# Output of a DFT surrogate for materials that may not exist (not calculations)

Q: What does ML-HSE06 give for Hf3MnCd10N12 (P-1)?
A: The estimated bandgap energy is 0.82 eV.

Task: estimate the ML-HSE06 result for S2Ge (P4_2/ncm, No. 138).
Answer: estimated bandgap energy 2.45 eV